Estimates for ideal, clean interfaces

P4/mmm CuAu(110) on Pnnm CuSe2(001) was studied in ML-predicted r2SCAN+rVV10, where its work of separation equals 1.5 J/m².

C2/m TaAs2(20-1) on Pm-3m FeCo(110) was studied in ML-predicted r2SCAN+rVV10, where its work of separation equals 3.15 J/m².

Within ML-predicted r2SCAN+rVV10, P4/nmm BaHBr(001) on R-3m AgScO2(01-12) is found to have a work of separation of 0.41 J/m².

Within ML-predicted r2SCAN+rVV10, a SrTe (100) [Fm-3m]/GaBO3 (10-11) [R-3c] junction is found to have a work of separation of 1.05 J/m².

Sb (0001) on top of NbC (110) was studied in ML-predicted r2SCAN+rVV10 (remark: this method has passed no lab check, and failed one on pairs that react), where its work of separation equals 1.39 J/m².

a LiPd (10-10) [P-6m2]/SrSnO3 (001) [Pnma] junction was studied in ML-predicted r2SCAN+rVV10 (remark: this method failed a lab check: work of separation), where its work of separation equals 1.77 J/m².

Within ML-predicted r2SCAN+rVV10, a LiC (011) [Immm]/Te3SeO8 (001) [P-1] junction is found to have a work of separation of 0.43 J/m².

Within ML-predicted r2SCAN+rVV10, an Al (100) [Fm-3m]/NbGa3 (101) [I4/mmm] junction is found to have a work of separation of 2.47 J/m².

P63/mmc Hf2S(0001) on Pnma GdAlO3(110) was studied in ML-predicted r2SCAN+rVV10 (remark: this method failed a lab check: work of separation), where its work of separation equals 2.34 J/m².

Within ML-predicted r2SCAN+rVV10, P6/mmm LaGa2(0001) on P4/mmm TiAl(001) is found to have a work of separation of 3.66 J/m².

a WSi2 (101) [I4/mmm]/CuAl2 (110) [I4/mcm] junction was studied in ML-predicted r2SCAN+rVV10, where its work of separation equals 2.96 J/m².

a Ti5Al2C3 (0001) [R-3m]/Th (111) [Fm-3m] junction was studied in ML-predicted r2SCAN+rVV10, where its work of separation equals 2.93 J/m².